However they are worded, all statements below give machine-learned estimates of the named method's results, not calculations or measurements. Some random noise has been added.

Going by ML-HSE06, the binding energy (cost of moving the two defects far apart, all species neutral) for Zn on the Ge sublattice adjacent to a single Be atom replacing Ge in SiGe, ordered as zinc blende (the real alloy is random) should be 0.52 eV.
The impurity-modified work of separation that ML-r2SCAN assigns to Al(001) on orthorhombic perovskite-type LaScO3(100) with B at a coverage of 1 ML between them (remark: not checked against measurements) is about 1.5 J/m².
The defect-pair binding energy (all species neutral, positive for attraction) that ML-HSE06 assigns to the nearest-neighbour configuration of the Al interstitial and one Cu atom in an interstitial position in orthorhombic Si2N2O is 1.44 eV.
For the binding energy (separated minus paired, all defects neutral) of the Ru adatom directly beside a single Na adatom in monolayer MoS2, ML-HSE06 yields 1.04 eV.
For the B interstitial adjacent to Zn on the Ge sublattice in SiGe, ordered as zinc blende (the real alloy is random), the association energy (energy released on pairing, with all species neutral) expected from ML-HSE06 is 2.6 eV.
What does ML-r2SCAN give for the interface segregation energy (lowest-energy interface site minus semiconductor bulk site) of the H interstitial at the junction of ScPd3 (relaxed from COD 1523568) and Si(111) (remark: an idealized interface)? -1.3 eV.
Note on Ti2Cu3 on Si(001) with the In_Si substitutional defect at the interface (remark: an idealized interface): best-site segregation energy (interface minus semiconductor interior) with ML-r2SCAN is about -1.7 eV.
With the ML-HSE06 functional, the pair binding energy (energy of the isolated neutral defects minus that of the neutral pair) for Ge (Fd-3m) containing a substitutional Pd atom and Si on the Ge sublattice as nearest neighbours works out to about 0.4 eV.
The ML-HSE06 number for the complex binding energy (sum of the two neutral formation energies minus that of the neutral pair) of the first-neighbour pair formed by substitutional Y and the S_i defect in Ge is about 1.8 eV.
The ML-r2SCAN data give the segregation energy (final minus initial energy as the dopant leaves the semiconductor interior for the best interface site) for substitutional Al on the Si site at the buried interface of Ti-covered Si(110) (remark: an idealized interface) as about -1.9 eV.
Our ML-r2SCAN estimate of the segregation energy (best interface site versus semiconductor bulk, negative values favour pile-up) for S on a host lattice site at the plane of contact between Rh2Sn and Ge(001) (remark: an idealized interface) is -1.7 eV.
For the neutral-state binding energy for an empty P lattice site adjacent to substitutional Ru on the Ga site in GaP (F-43m), the ML-HSE06 value is 1.33 eV.
For the relaxed separation energy per unit area for In(101)/Sr-ended cubic perovskite-type SrVO3(001) with Si at 2.7 atoms per nm² between film and substrate (remark: not checked against measurements), the ML-r2SCAN value is 0.8 J/m2.
In ML-HSE06, the binding energy (energy released when two neutral defects form a neutral pair) associated with a pair of adjacent defects in bulk 2H-WSe2 comprising one W atom in an interstitial position and a single Cl interstitial is 1.3 eV.
Checked the ML-r2SCAN+rVV10 separation energy per unit area (after relaxation, impurity kept on the side that minimizes the energy) for the interface between Bi(0001) and MgB-ended MgB2(10-14) (aluminium diboride structure) containing B at 1.33 monolayer coverage (remark: this method has passed no lab check, and failed one on pairs that react) and got 0.3 J/m2.
